Estimates from a network trained on simulations for possibly hypothetical materials (not simulated directly).

Calculations on a (100)-oriented surface of monoclinic RbSb [P2₁/c] with ML-r²SCAN+rVV10 yield an E_vac − E_VBM of 2.5 eV.
With ML-r²SCAN, we obtain for a (001)-oriented surface of monoclinic RbLi₂(OH)₃ [P2₁/m] an E_vac − E_VBM of 4.7 eV.
With ML-r²SCAN, we obtain for the (0001) surface of Rb2Ba2SbP [P-6m2] an E_vac − E_VBM of 1.7 eV.
Calculations on a (102)-oriented surface of monoclinic La₄Al₆O₁₅ [C2/c] with ML-r²SCAN yield an E_vac − E_VBM of 5.7 eV.
With ML-r²SCAN+rVV10, we obtain for a (110)-oriented surface of tetragonal Tl₆SeI₄ [P4/mnc] an E_vac − E_VBM of 5.1 eV.
Calculations on a (112̄0)-oriented surface of rhombohedral InCrO₃ [R3̄] with ML-r²SCAN+D4 yield an E_vac − E_VBM of 5.4 eV.
Calculations on a (112̄)-oriented surface of triclinic Sr₁₆LaHf₁₅O₄₇F [P1] with ML-r²SCAN yield an E_vac − E_VBM of 5.5 eV.
With ML-r²SCAN+rVV10, we obtain for a (101)-oriented surface of monoclinic Lu₄MgAl₆O₁₆ [C2/m] an E_vac − E_VBM of 6.4 eV.